Sr5La2Zr2ZnSe10 [I4/mmm] | ML-r²SCAN+rVV10 | ε_2 at 5 eV excluding the intraband (Drude) term 7.14
Ni2Pt [P4/mnc] | ML-DFT-r2SCAN | ε_2 at 5 eV excluding the intraband (Drude) term 5.02
Ni12K2Ge7 [P-6] | ML-DFT-r2SCAN | ε_2 at 5 eV excluding the intraband (Drude) term 6.94
OsHf2N [R-3m] | ML-DFT-r2SCAN | ε_2 at 5 eV excluding the intraband (Drude) term 9.3
Pd9Ag3Ga4In12 [P2/m] | ML-DFT-r2SCAN | ε_2 at 5 eV excluding the intraband (Drude) term 5.29
AlZr3HfSr2Sb5 [P4mm] | ML-r²SCAN+rVV10 | ε_2 at 5 eV excluding the intraband (Drude) term 10.1
Ca2Rh2Zn3In [Cm] | ML-DFT-r2SCAN | ε_2 at 5 eV excluding the intraband (Drude) term 3.90
IrRu5Ti6 [Immm] | ML-DFT-r2SCAN | ε_2 at 5 eV excluding the intraband (Drude) term 14.4
Pt3Ni20AlSc6 [R-3m] | ML-DFT-r2SCAN | ε_2 at 5 eV excluding the intraband (Drude) term 7.18
In3BaGe [I4mm] | ML-DFT-r2SCAN | ε_2 at 5 eV excluding the intraband (Drude) term 4.20
ScTi3Pt12 [P4/mmm] | ML-DFT-r2SCAN | ε_2 at 5 eV excluding the intraband (Drude) term 7.74
Nb2TiC3 [C2/m] | ML-r²SCAN+rVV10 | ε_2 at 5 eV excluding the intraband (Drude) term 13.1
PdBaSi6 [Pm] | ML-DFT-r2SCAN | ε_2 at 5 eV excluding the intraband (Drude) term 9.1
Mg3RhIn2 [Pnnm] | ML-DFT-r2SCAN | ε_2 at 5 eV excluding the intraband (Drude) term 3.91
NiV3Mn4 [P4/mmm] | ML-DFT-r2SCAN | ε_2 at 5 eV excluding the intraband (Drude) term 9.2
Tm2NS [R-3m] | ML-DFT-r2SCAN | ε_2 at 5 eV excluding the intraband (Drude) term 4.55